Values estimated by a neural network for materials that may not exist (not first-principles results):

## TaOsSb (F4̄3m)
ML-r²SCAN and r²SCAN+rVV10 results
static permittivity: 26.9

## NiSi₂ (Cmce), (201) slab
ML-DFT (r2SCAN) results
surface energy: 1.15 J/m2